Estimated by a model fitted to DFT

LiTaO3 (R3c), diffusing As interstitials in the +5 charge state, rhombohedral
functional: ML-predicted HSE06
long-range migration barrier: 3.16 eV

orthorhombic Si2N2O, Li_Si-Mg_Si pair
functional: ML-HSE06
binding energy (positive if they attract) (Li_Si(-3) + Mg_Si(-2) → Li_Si–Mg_Si(-5)): -2.69 eV

Sc2O3 (Ia-3), bromine migration by the interstitial mechanism, bixbyite, charge -1
functional: ML-estimated r2SCAN
kinetic barrier to long-range diffusion: 1.71 eV

Si, diffusing Cl interstitials in the -1 charge state, diamond-cubic
functional: estimated HSE06
migration energy: 1.19 eV

AlN (P63mc), interstitially diffusing Ag in charge state 0, wurtzite
functional: ML-r2SCAN
migration barrier: 0.69 eV

periclase (MgO), K_Mg substitutional defect as a nearest neighbour of the F interstitial
functional: ML-estimated HSE06
binding energy (positive if they attract) (K_Mg(0) + F_i(0) → K_Mg–F_i(0)): 1.74 eV

HfZrO4 (Pc), Fe_Hf-Ti_Zr pair, an ordered alloy
functional: ML-predicted HSE06
binding energy for Fe_Hf(+1) + Ti_Zr(0) → Fe_Hf–Ti_Zr(+1): 0.15 eV

HfO2 (Pca21), vanadium migration by the interstitial mechanism, polar orthorhombic, charge 0
functional: ML-r²SCAN
migration barrier: 2.24 eV

zircon-type HfSiO4, Re on Si's site next to Zn on Hf's site
functional: estimated HSE06
binding energy (positive if they attract) (Re_Si(+2) + Zn_Hf(-2) → Re_Si–Zn_Hf(0)): 1.83 eV

β-Ga2O3, single O vacancy adjacent to the Ga_i defect
functional: ML-estimated HSE06
energy gain upon v_O(+2) + Ga_i(+3) → v_O–Ga_i(+5): -1.46 eV

diamond-cubic Ge (Fd-3m), Te-on-Ge substitution adjacent to one Bi atom in place of a host Ge atom
functional: ML-predicted HSE06
pair binding energy for a Fermi level at the conduction band's bottom: 0.33 eV

YF3, Ge on interstitial sites with charge +2, orthorhombic
functional: surrogate r2SCAN
long-range migration barrier: 1.38 eV

SiO2, interstitial Bi atoms [+1], α-quartz
functional: ML-estimated r2SCAN
migration barrier: 0.44 eV

SiGe, ordered as zinc blende (the real alloy is random), Hf_Si-O_i pair
functional: surrogate HSE06
neutral binding energy: 0.41 eV

tetragonal SrTiO3, Be on Sr's site next to Sc on Sr's site
functional: surrogate HSE06
binding energy (positive if they attract) (Be_Sr(0) + Sc_Sr(+1) → Be_Sr–Sc_Sr(+1)): 0.05 eV

diamond (carbon), vanadium substitutional paired with nickel at an interstitial site
functional: surrogate HSE06
binding energy of the complex ((vanadium_C-Ni_i)′ from vanadium_C′ + Ni_i×, positive = bound): 1.82 eV